Crystal, Space group, Case, Theory, Result
BaV3Sn3, Pm-3n, -, ML-DFT (r2SCAN), estimated band gap 0.0 eV
HoMoO6Sr2, P21/c, (010) facet, ML-r2SCAN+U, surface energy 1.2 J/m²